ML-HSE06 predicts that Ca6InCrB6O18 [R-3] has an estimated minimum vertical gap between the valence and conduction bands of 5.34 eV.
ML-HSE06 predicts that ZnCu2GeTeO3 [Pc] has an estimated minimum vertical gap between the valence and conduction bands of 1.37 eV.